Estimates, from a fitted model

For each compound: ML-estimated modulus of rigidity [GPa]; ML-estimated bulk modulus K [GPa]; ML-estimated energy of formation [eV/atom]
Si0.01Ge0.99O2 60, 100, -2.0
Ni4Sb7.65Sn4.35 40.5, 77, -0.23
B0.25In0.75P (F-43m) 41.6, 80, -0.23
Cr2GeAu (#194) 43.5, 120, -0.06
Sc0.95Lu0.05 (#194) 30.5, 56, -0.15
AgCdInS3 15.9, 55, -0.60
Ni0.4Pd0.6 61, 180, -0.04
Hg0.1Ne0.9 2.37, 2.8, -1.1
Fe3As2 43.9, 100, -0.18
SnSi3O4 (#160) 37.2, 56, -1.9
CoRb2O2 11.7, 34, -1.4
Pt3NiZn4F22 28.1, 42, -2.0
AlTi3ON 110, 190, -1.8
AuSBr 7.9, 18, -0.11
Rb2O5 (P212121) 7.1, 17, -0.8
Li2HSeCl 7.9, 17, -1.2
Bi2Mn3 19.9, 40, -0.03
MoIn2Ca3O9 65, 140, -2.6
Cr2TlN 57, 120, -0.26
Ga0.06Cu2Ge0.94Se3 21.9, 48, -0.31
Tl2Ho4S9 25.4, 55, -1.7
CdLi3C 43.5, 58, -0.10
Ag3V3P2O14 28.3, 72, -2.0
Os0.96Ru0.04O2 107, 290, -1.0
Al8Sr3O15 67, 120, -3.5
Sb2Ru5Sn 72, 180, -0.09
Ni3.04Al0.88P0.072As0.008 81, 180, -0.41
PdMo 105, 240, -0.07
Cd2Li2BaSi2 27.6, 42, -0.32
V2CoLiH2O6 41.9, 90, -2.0
VSe3 (#139) 20.3, 41, -0.60
Ce0.9Eu0.1Ni6 64, 150, -0.25